Estimated by a model fitted to DFT

estimated r²SCAN+rVV10 run on Rh2P(111) [Fm-3m]/Na(111) [Im-3m] finished: ideal work of separation = 1.5 J m⁻²
estimated r²SCAN+rVV10 run on P213 RhSi(111) on Fd-3m Ag2MoO4(111) (remark: this method failed a lab check: work of separation) finished: ideal work of separation = 1.5 J m⁻²
estimated r²SCAN+rVV10 run on Ni3Sn4(001) [C2/m]/YMg(100) [Pm-3m] finished: ideal work of separation = 2.5 J m⁻²
estimated r²SCAN+rVV10 run on ScPt(110) [Pm-3m]/MgB2(10-11) [P6/mmm] finished: ideal work of separation = 2.4 J m⁻²
estimated r²SCAN+rVV10 run on BaSnF6(11-20) [R-3]/RbSmS2(0001) [R-3m] finished: ideal work of separation = 0.3 J m⁻²
estimated r²SCAN+rVV10 run on Zr(10-10) [P63/mmc]/Ti2AlC(0001) [P63/mmc] finished: ideal work of separation = 3.7 J m⁻²
estimated r²SCAN+rVV10 run on P63/mmc Ti2AlN(0001) on Pnma CsPbBr3(010) (remark: this method failed a lab check: work of separation) finished: ideal work of separation = 2 J m⁻²
estimated r²SCAN+rVV10 run on TiSi2(001) [Cmcm]/CdUO4(010) [Cmmm] (remark: this method failed a lab check: work of separation) finished: ideal work of separation = 1.6 J m⁻²
estimated r²SCAN+rVV10 run on MoC(10-10) [P-6m2]/RbTbS2(10-14) [R-3m] (remark: this method failed a lab check: work of separation) finished: ideal work of separation = 1 J m⁻²
estimated r²SCAN+rVV10 run on HfSiS(001) [P4/nmm]/NbSe2(0001) [P63/mmc] finished: ideal work of separation = 0.4 J m⁻²
estimated r²SCAN+rVV10 run on Im-3m W(110) on F-43m GaSb(100) (remark: this method failed a lab check: work of separation) finished: ideal work of separation = 2.7 J m⁻²
estimated r²SCAN+rVV10 run on P4/nmm Ta2Se(001) on Im-3m Fe(110) finished: ideal work of separation = 1.4 J m⁻²
estimated r²SCAN+rVV10 run on V2C(010) [Pbcn]/RuAl(100) [Pm-3m] finished: ideal work of separation = 5.6 J m⁻²
estimated r²SCAN+rVV10 run on P4/mmm TiAlN2(001) [rock salt (100)] on Pa-3 PdAs2(100) finished: ideal work of separation = 2.1 J m⁻²
estimated r²SCAN+rVV10 run on VN(100) [Fm-3m]/AlInAs2(112) [P-4m2] [zincblende (110)] (remark: this method failed a lab check: work of separation) finished: ideal work of separation = 0.9 J m⁻²
estimated r²SCAN+rVV10 run on Fm-3m KI(100) on Fm-3m CsH(100) finished: ideal work of separation = 0.2 J m⁻²
estimated r²SCAN+rVV10 run on Pd3Te2(010) [Cmcm]/ZrGe(110) [Pnma] finished: ideal work of separation = 2.2 J m⁻²
estimated r²SCAN+rVV10 run on NbSe2(0001) [P63/mmc]/CsAgO(110) [I4/m] (remark: this method failed a lab check: work of separation) finished: ideal work of separation = 0.5 J m⁻²
estimated r²SCAN+rVV10 run on P63/mmc PtSn(10-10) on Fd-3m SrPd2(100) finished: ideal work of separation = 2.3 J m⁻²
estimated r²SCAN+rVV10 run on Fm-3m ZrO2(111) on R-3m KPrS2(10-14) finished: ideal work of separation = 0.6 J m⁻²
estimated r²SCAN+rVV10 run on TbMg(100) [Pm-3m]/CaHCl(001) [P4/nmm] (remark: this method failed a lab check: work of separation) finished: ideal work of separation = 0.7 J m⁻²
estimated r²SCAN+rVV10 run on YNi2(111) [Fd-3m]/TbZn(110) [Pm-3m] finished: ideal work of separation = 2.7 J m⁻²
estimated r²SCAN+rVV10 run on Ti5Al2C3(0001) [R-3m]/Cs2O(10-14) [R-3m] (remark: this method failed a lab check: work of separation) finished: ideal work of separation = 2.1 J m⁻²
estimated r²SCAN+rVV10 run on PdAs2(110) [Pa-3]/IrAs3(110) [Im-3] (remark: this method failed a lab check: work of separation) finished: ideal work of separation = 1.8 J m⁻²